ML estimates.

I4/mcm Ta2Ni(101) on I4/mcm Fe2B(211) by ML-r2SCAN+rVV10 (remark: this method failed a lab check) => ideal work of separation (W_sep) 5.3 J/m2
BaZrS3 (barium zirconium sulfide) (space group Pnma), (1 0 0) face by ML-r2SCAN+rVV10 => VBM depth below vacuum 6.2 eV
Cu(111) on PbWO4(001) (scheelite structure) by ML-r2SCAN+rVV10 with HSE06 band edges => φBn 1.4 eV
Bi2ZnO4 (space group P21/c), at 300 K by ML-r²SCAN => isotope-pure lattice thermal conductivity (LTC) 1.8 W/(m K)
Sc2ThV9 (10-17) surface (space group R-3m) by ML-r²SCAN => WF 3.4 eV
MoOF4 (molybdenum oxytetrafluoride) (space group I4/m), (3 1 0) face by ML-r2SCAN+U+rVV10 => specific surface energy 0.1 J/m2
Zn2HfGeP4 (space group I-4) by ML-r²SCAN => optical permittivity ε_opt 11
TaFe2Te3 bilayer by ML-r2SCAN+rVV10 (remark: this method failed a lab check) => work of adhesion (Wad) 0.34 J/m2
Mn2NbSb (space group Fm-3m) by ML-r²SCAN => modulus of elasticity in shear 44 GPa
S17Se75Si8 glass by ML-r²SCAN (remark: a learned potential made the glass) => dielectric constant κ (static) 6.8
Rh in Al at 500 K by ML-r²SCAN => free energy change per solute atom on segregation from the bulk to grain boundaries -0.5 eV
CaMgRh (space group Pnma) by ML-r²SCAN => enthalpy of formation -0.4 eV per atom
IrMn7 (1 1 0) surface (space group I4/mmm) by ML-r²SCAN => specific surface energy 1.9 J/m2
P4_2/mnm TiO2(110)/C2/m As2Te3(100) heterojunction by ML-r2SCAN+rVV10 with HSE06 band edges => VBM of TiO2 relative to As2Te3 -2.8 eV
Si0.54K0.31Zn0.15O1.385 glass by ML-r²SCAN (remark: a learned potential made the glass) => dielectric constant κ (static) 6.2
1L-α-In2Se3 (tetrahedral In down) contacted by Al(110) by ML-r2SCAN+rVV10 with HSE06 band edges (remark: this method failed a lab check) => φBn 0.2 eV
KTaO3/Ba0.5Pb0.5HfO3 on SrSiO3(001) by an ML model of a dielectric-dependent hybrid+SOC (remark: this method failed a lab check) => CBM of Ba0.5Pb0.5HfO3 relative to KTaO3 0.8 eV
BiS3Sc (space group P2/m), N incorporated on the S sublattice, in the growth limit that most favours this defect by ML-r2SCAN+rVV10 with HSE06 band edges (remark: further charges may be stable) => formation energy with the Fermi level at midgap 1.8 eV
BaMgF4 (space group I4/mcm) by ML-HSE06 => static εr 9
Tc (technetium) (space group P6_3/mmc), dilute limit of Ti doping by ML-r²SCAN => ΔH_sol (elemental solute reference) -0.7 eV
AgAlGeS4 (space group I-4), (110) surface, from the bulk band edges by ML-HSE06 => VBM depth below vacuum 7.3 eV
Al5Pd8Ti35 (space group P4_2/mcm) by ML-r2SCAN+rVV10 => bulk modulus 133 GPa
P6_3/mmc WSe2(0001) on a R-3m SmSH(0001) substrate by ML-r2SCAN+rVV10 (remark: this method failed a lab check) => ideal work of separation (W_sep) 0.3 J/m2
AgPdSbSe5 (space group C2/c) by ML-r²SCAN => modulus of elasticity in shear 16 GPa